Estimates for ideal, clean interfaces

We ran ML-estimated r2SCAN+rVV10 on the Ga(010)/MoN(10−11) interface (remark: this method has passed no lab check, and failed one on pairs that react) and found that its work of separation W_sep is 2.5 J m-2.
We ran ML-estimated r2SCAN+rVV10 on FePt(100) grown on Ru2Si(100) and found that its work of separation W_sep is 5.2 J m-2.
We ran ML-estimated r2SCAN+rVV10 on Pm-3m Sr3BiN(110) on Pnma Sr3SiO(100) and found that its work of separation W_sep is 1.7 J m-2.
We ran ML-estimated r2SCAN+rVV10 on Pd2Ge(10-10) grown on TaC(100) and found that its work of separation W_sep is 2.1 J m-2.
When YRh2(110) grown on tetragonal MoO2(100) is calculated with ML-estimated r2SCAN+rVV10, the work of separation W_sep is 2.8 J m-2.
When P6222 NbSi2(10-10) on Pnma Ru2Si(001) is calculated with ML-estimated r2SCAN+rVV10, the work of separation W_sep is 4.8 J m-2.
We ran ML-estimated r2SCAN+rVV10 on Mg2GeO4(110) grown on Cu3TaTe4(110) and found that its work of separation W_sep is 1 J m-2.
When F-43m SiC(111)B on Fm-3m Tl2PtCl6(111) is calculated with ML-estimated r2SCAN+rVV10, the work of separation W_sep is 0.9 J m-2.
We ran ML-estimated r2SCAN+rVV10 on MgCu2(111) grown on Zn(0001) and found that its work of separation W_sep is 2.5 J m-2.
We ran ML-estimated r2SCAN+rVV10 on RuB2(110) grown on Sb2Se3(101) (remark: this method failed a lab check: work of separation) and found that its work of separation W_sep is 1.5 J m-2.
When MnSb(10-11) grown on HfTe2(0001) is calculated with ML-estimated r2SCAN+rVV10, the work of separation W_sep is 0.7 J m-2.
We ran ML-estimated r2SCAN+rVV10 on TbAs(100) grown on Ir3Ge7(100) and found that its work of separation W_sep is 1.4 J m-2.
We ran ML-estimated r2SCAN+rVV10 on Fm-3m Al(110) on P213 RhSi(110) and found that its work of separation W_sep is 2.4 J m-2.
When Pnma SrCO3(101) on F-43m BP(100) is calculated with ML-estimated r2SCAN+rVV10, the work of separation W_sep is 0.9 J m-2.
When PbF2(111) grown on CuGaO2(01-12) is calculated with ML-estimated r2SCAN+rVV10, the work of separation W_sep is 0.8 J m-2.
When NbGa3(101) grown on NaHF2(11-20) is calculated with ML-estimated r2SCAN+rVV10 (remark: this method failed a lab check: work of separation), the work of separation W_sep is 0.6 J m-2.
When Im-3m Na(110) on F-43m AlSb(100) is calculated with ML-estimated r2SCAN+rVV10 (remark: this method failed a lab check: work of separation), the work of separation W_sep is 1 J m-2.
When Fm-3m InTe(110) on Fm-3m PtSn2(110) is calculated with ML-estimated r2SCAN+rVV10, the work of separation W_sep is 1 J m-2.
We ran ML-estimated r2SCAN+rVV10 on Fm-3m Rh2P(110) on I-42d CuGaSe2(110) (remark: this method failed a lab check: work of separation) and found that its work of separation W_sep is 1.7 J m-2.
We ran ML-estimated r2SCAN+rVV10 on PbTi3O7(001) grown on Cs2ZrCl6(111) and found that its work of separation W_sep is 0.5 J m-2.
We ran ML-estimated r2SCAN+rVV10 on P-62m Pt2Ge(10-10) on Fd-3m YIr2(100) and found that its work of separation W_sep is 3.4 J m-2.
When the Nb(110)/W-terminated W2B(001) interface is calculated with ML-estimated r2SCAN+rVV10 (remark: this method has passed no lab check, and failed one on pairs that react), the work of separation W_sep is 5.7 J m-2.
We ran ML-estimated r2SCAN+rVV10 on ThSe(100) grown on YGa2(10-11) and found that its work of separation W_sep is 1.4 J m-2.
When FeAl6(001) grown on Nb2Se(100) is calculated with ML-estimated r2SCAN+rVV10, the work of separation W_sep is 1.9 J m-2.